Surrogate-model predictions

ML-estimated r2SCAN+rVV10 predicts that P63mc Ru7B3(10-10) on R-3m HgIn(01-12) has an ideal work of separation (W$_{sep}$) of 2.77 J m-2. ML-estimated r2SCAN+rVV10 predicts that a Pd$_{2}$Ge (10-10)/ZrGe$_{2}$ (001) stack has an ideal work of separation (W$_{sep}$) of 2.62 J m-2. ML-estimated r2SCAN+rVV10 gives a Pt (111)/CaMg$_{2}$N$_{2}$ (0001) stack (remark: this method failed a lab check: work of separation) an ideal work of separation (W$_{sep}$) of 2 J m-2. ML-estimated r2SCAN+rVV10 predicts that Pmmn Ag3Sn(100) on Cmcm Y3Ge4(001) has an ideal work of separation (W$_{sep}$) of 1.61 J m-2. ML-estimated r2SCAN+rVV10 predicts that Ta(110) on RuB2(110) (ruthenium diboride structure) (remark: this method has passed no lab check, and failed one on pairs that react) has a separation work of 5.42 J m-2. ML-estimated r2SCAN+rVV10 predicts that a δ-NbN (100)/Ni (100) stack has an ideal work of separation (W$_{sep}$) of 2.88 J m-2. ML-estimated r2SCAN+rVV10 predicts that P4/mbm YB4(100) on I222 Ag2BaSnS4(010) (remark: this method failed a lab check: work of separation) has an ideal work of separation (W$_{sep}$) of 2.1 J m-2. ML-estimated r2SCAN+rVV10 gives a CuAl (11-2)/Mo (110) stack an ideal work of separation (W$_{sep}$) of 4.11 J m-2. ML-estimated r2SCAN+rVV10 gives a WN (0001)/HfS$_{2}$ (0001) stack (remark: this method failed a lab check: work of separation) an ideal work of separation (W$_{sep}$) of 1.54 J m-2. ML-estimated r2SCAN+rVV10 predicts that a SrRuO$_{3}$ (010)/GaAs (100) stack (remark: this method failed a lab check: work of separation) has an ideal work of separation (W$_{sep}$) of 2.03 J m-2. ML-estimated r2SCAN+rVV10 gives a Pt$_{2}$Ge$_{3}$ (100)/YPO$_{4}$ (100) stack (remark: this method failed a lab check: work of separation) an ideal work of separation (W$_{sep}$) of 0.73 J m-2. ML-estimated r2SCAN+rVV10 gives a TiB$_{2}$ (10-12)/CuRhO$_{2}$ (01-12) stack (remark: this method failed a lab check: work of separation) an ideal work of separation (W$_{sep}$) of 3.53 J m-2. ML-estimated r2SCAN+rVV10 predicts that R-3m Bi4Se3(0001) on F-43m AlP(111)B (remark: this method failed a lab check: work of separation) has an ideal work of separation (W$_{sep}$) of 0.93 J m-2. ML-estimated r2SCAN+rVV10 predicts that a MgAu (110)/RuB$_{2}$ (110) stack has an ideal work of separation (W$_{sep}$) of 2.74 J m-2. ML-estimated r2SCAN+rVV10 predicts that R-3m NaYS2(0001) on P-3m1 La2O3(01-11) has an ideal work of separation (W$_{sep}$) of 0.57 J m-2. ML-estimated r2SCAN+rVV10 gives Cmcm BaPd(010) on I4/mcm Mo5Si3(110) an ideal work of separation (W$_{sep}$) of 1.8 J m-2. ML-estimated r2SCAN+rVV10 gives the interface between Bi (0001) and TiAl-terminated Ti$_{3}$AlN (001) (antiperovskite type) (remark: this method has passed no lab check, and failed one on pairs that react) a separation work of 1.13 J m-2. ML-estimated r2SCAN+rVV10 predicts that an AlAs (110)/MgAl$_{2}$Se$_{4}$ (0001) stack has an ideal work of separation (W$_{sep}$) of 0.18 J m-2. ML-estimated r2SCAN+rVV10 predicts that a CoPt (001)/ZnAl$_{2}$Te$_{4}$ (100) stack (remark: this method failed a lab check: work of separation) has an ideal work of separation (W$_{sep}$) of 1.93 J m-2. ML-estimated r2SCAN+rVV10 gives Pm-3m MgAu(111) on Pnnm CaCl2(110) (remark: this method failed a lab check: work of separation) an ideal work of separation (W$_{sep}$) of 0.36 J m-2. ML-estimated r2SCAN+rVV10 predicts that a Ni$_{3}$Se$_{2}$ (11-20)/tetragonal PbTiO$_{3}$ (210) stack (remark: this method failed a lab check: work of separation) has an ideal work of separation (W$_{sep}$) of 1.68 J m-2. ML-estimated r2SCAN+rVV10 predicts that a NbC (100)/Ra (100) stack has an ideal work of separation (W$_{sep}$) of 0.99 J m-2. ML-estimated r2SCAN+rVV10 gives a VNi$_{3}$ (112)/TaS$_{2}$ (0001) stack an ideal work of separation (W$_{sep}$) of 2.25 J m-2. ML-estimated r2SCAN+rVV10 gives a ZrSi (010)/TiC (100) stack an ideal work of separation (W$_{sep}$) of 2.32 J m-2. ML-estimated r2SCAN+rVV10 gives a Zr$_{3}$AlN (021)/Ba$_{2}$NF (0001) stack (remark: this method failed a lab check: work of separation) an ideal work of separation (W$_{sep}$) of 1.37 J m-2. ML-estimated r2SCAN+rVV10 gives P4/mmm Sr2Nb5O9(001) on Fm-3m LiF(100) (remark: this method failed a lab check: work of separation) an ideal work of separation (W$_{sep}$) of 0.99 J m-2. ML-estimated r2SCAN+rVV10 gives a TiTc (100)/IrO$_{2}$ (110) stack an ideal work of separation (W$_{sep}$) of 6.08 J m-2. ML-estimated r2SCAN+rVV10 predicts that a Fe (100)/La$_{2}$BiO$_{2}$ (101) stack has an ideal work of separation (W$_{sep}$) of 1.61 J m-2. ML-estimated r2SCAN+rVV10 predicts that a BaMoO$_{3}$ (100)/LaP (100) stack (remark: this method failed a lab check: work of separation) has an ideal work of separation (W$_{sep}$) of 1.41 J m-2. ML-estimated r2SCAN+rVV10 gives a Pd (110)/TaN (10-11) [P-62m] stack an ideal work of separation (W$_{sep}$) of 3.53 J m-2. ML-estimated r2SCAN+rVV10 gives Pm-3m HfRu(111) on P-3m1 TiS2(0001) (remark: this method failed a lab check: work of separation) an ideal work of separation (W$_{sep}$) of 2.58 J m-2. ML-estimated r2SCAN+rVV10 predicts that a CoPt (001)/TiAl (101) stack has an ideal work of separation (W$_{sep}$) of 4.88 J m-2.